Estimated by a model fitted to DFT

SiGe (F-43m), carbon migration by the interstitial mechanism, ordered zinc-blende, charge -2 by surrogate r2SCAN → migration enthalpy 0.81 eV
HfZrO4 (Pc), Sb-on-Zr substitution in the first coordination shell of Ba at a site normally held by Hf, an ordered alloy by surrogate HSE06 → binding energy (positive if they attract) (Fermi level at the host's own trapped hole's level) 0.27 eV